Surrogate-model predictions

With ML-predicted r2SCAN+rVV10, we obtain for cubic FeS2(100) on a monoclinic BiO2(100) substrate a work of separation of 0.5 J/m².